Formula  Space group  Method  Δn(589 nm)
CoAlH6  R-3  ML-r²SCAN+U shifted to the HSE06 gap  0.057
Ga2MgN4Sn  I-42m  ML-r²SCAN shifted to the HSE06 gap  0.0233
AgNiGaF6  C2/c  ML-r²SCAN shifted to the HSE06 gap  0.0102
EuHfO6Y2  R-3  ML-r²SCAN shifted to the HSE06 gap  0.143
Al6Ni2O11  P-3  ML-r²SCAN+U shifted to the HSE06 gap  0.0084
Ca4Mg(CN2)4F2  P21/c  ML-r²SCAN shifted to the HSE06 gap  0.37
Cl3H8NOSi4  Cc  ML-r²SCAN+rVV10 shifted to the HSE06 gap  0.032
Ag2Ge26H34N10O6  P-1  ML-r²SCAN+rVV10 shifted to the HSE06 gap  0.142